{"compound": "BaV3NS4", "space_group": "Pmmn", "method": "ML-HSE06", "estimated band gap [eV]": 1.06}
{"compound": "Ag2CeNa2S4", "space_group": "I-4, no. 82", "method": "ML-QSGW", "estimated band gap [eV]": 2.23}
{"compound": "Se4SnTl2Zr", "space_group": "I-42m, no. 121", "method": "ML-HSE06", "estimated band gap [eV]": 1.32}
{"compound": "Br4ILiSn2", "space_group": "C2/m, no. 12", "method": "ML-HSE06", "estimated band gap [eV]": 2.84}
{"compound": "I3NaSn", "space_group": "Cmc21, no. 36", "method": "ML-HSE06+D3", "estimated band gap [eV]": 2.45}
{"compound": "CaOs2Ru2Sn2Ta", "space_group": "P-4m2, no. 115", "method": "ML-HSE06", "estimated band gap [eV]": 0.00}
{"compound": "Rb2Th3SnBi2O14", "space_group": "C2", "method": "ML-HSEsol", "estimated band gap [eV]": 2.58}
{"compound": "BaCaIr2Si2", "space_group": "P4mm", "method": "ML-HSE06", "estimated band gap [eV]": 0.00}